Learned estimates of DFT results for real and hypothetical materials.

ML-r2SCAN+rVV10 with HSE06 band edges predicts that a monoclinic Y2SiO5(10-1)/cubic antiperovskite Ca3PN(110) junction has an Ev(film) - Ev(substrate) of -4.61 eV.
ML-r2SCAN+rVV10 gives a two-layer Ge2PdSe6 slab (remark: this method failed a lab check) an interlayer separation energy of 0.299 J/m^2.
ML-r2SCAN gives InGe2S (P-3m1) a formation energy of -0.33 eV atom⁻¹.
ML-r2SCAN gives SrBiCuS3 (Pnma) an estimated bandgap of 1.22 eV.
ML-r2SCAN predicts that the V3Sb–Si(001) interface has an interface energy of 0.98 J/m^2.
ML-r2SCAN, quasi-harmonic to first order predicts that Al3TlCo3Ni9Ge8 (C2/m) has an average linear CTE at room temperature (r2SCAN) of 13.0 10⁻⁶/K.
ML-r2SCAN gives crystalline RuW on amorphous Al2O3 (remark: a learned potential made the glass) a rigid work of separation of 2.39 J/m^2.
ML-r2SCAN+rVV10 predicts that LiYB3Se2S3 (R-3m) has a bulk modulus B of 40.7 GPa.
ML-r2SCAN predicts that the ZrOs–ZnO(0001) interface has an interface energy of -1.25 J/m^2.
ML-r2SCAN+rVV10 with HSE06 band edges gives C15 MgCu2(111)/trigonal Pr2O2Se(0001), coincidence cell 2 (remark: this method failed a lab check; 4f levels left out) a Schottky barrier height for electrons of 0.87 eV.
ML-r2SCAN+rVV10 on a learned potential's paths gives Y diffusion via vacancies in Y3BiSe6 (Cmc2_1) (ion charge: 2, path: the easiest) a diffusion barrier of 1.27 eV.
ML-HSE06 predicts that the (1 0 -1) face of Cu2ZnTi2Ta2O12 (P1) (from the bulk band edges) has a valence band maximum below the vacuum level of 7.99 eV.
ML-HSE06 + spin-orbit coupling predicts that a Si1−xGex (x = 0.96875)/Si1−xGex (x = 0.625) heterostructure, (001) orientation, at the in-plane lattice constant of Si0.6875Ge0.3125 (remark: this method failed a lab check) has an Ev(first layer) - Ev(second layer) of 0.36 eV.
ML-r2SCAN+rVV10 with HSE06 band edges gives rock-salt TbAs(100)/cubic BaSnO3(110) (remark: this method failed a lab check; 4f levels left out) a Schottky barrier height for electrons of -0.49 eV.
ML-r2SCAN+rVV10 with HSE06 band edges gives a cubic CaSe(100)/rhombohedral LaAlO3(10-14) junction an Ev(film) - Ev(substrate) of 2.51 eV.
ML-r2SCAN+rVV10 predicts that the (1 1 0) face of K2CdCl4 (I4/mmm) (from the bulk band edges) has a valence band maximum below the vacuum level of 7.36 eV.
ML-r2SCAN+rVV10 predicts that Zn3Sb2P4 (Pna21) (at 300 K) has a phonon thermal conductivity of the isotopically pure crystal of 9.2 W/mK.
ML-r2SCAN+rVV10 gives amorphous Si63Al23Ge14 oxide (remark: a learned potential made the glass) a density (d) of 2.55 g/cc.
ML-r2SCAN predicts that TiZr on amorphous ZrO2, interfacial oxygen 2 nm⁻² (remark: a learned potential made the glass) has a rigid work of separation of 4.43 J/m^2.
ML-r2SCAN+rVV10 with HSE06 band edges predicts that an orthorhombic Rb2Se3(110)/trigonal Ho2O2Se(0001) junction, coincidence cell 2 (remark: 4f levels left out) has an Ev(film) - Ev(substrate) of -0.18 eV.
ML-r2SCAN+rVV10 predicts that zircon-structured ScPO4(100) with a Cu(001) overlayer (remark: this method failed a lab check) has a work of separation (WoS) of 0.70 J/m^2.
ML-r2SCAN+rVV10 gives C2O2N2Br2 (P2_1/c) an estimated bandgap of 2.67 eV.
an ML model of a learned potential predicts that glassy Sb27Ge9Se64 has a mass per unit volume of 4.83 g/cc.
ML-r2SCAN predicts that Y2HfSO8 (I-4) has an effective mass of electrons of 2.12 m_e.